Estimates, from a fitted model

Table. ML-estimated static dielectric constant.
Rb13VIr3O15 is 8.5
K<sub>2</sub>AlH<sub>3</sub>Ru<sub>2</sub>O<sub>7</sub> is 7.7
EuBSb2O8 is 10.9
Ba<sub>2</sub>CaPt<sub>2</sub>O<sub>7</sub> is 13.7
Ga<sub>3</sub>BiO<sub>6</sub> is 16.5
DySnNbO<sub>6</sub> is 20.2
Si<sub>1.77</sub>Ti<sub>0.23</sub>N<sub>2</sub>O is 7.9
Ba<sub>2</sub>YbNb<sub>0.3</sub>Sb<sub>0.7</sub>Ce<sub>0.018</sub>O<sub>6.036</sub> is 24.3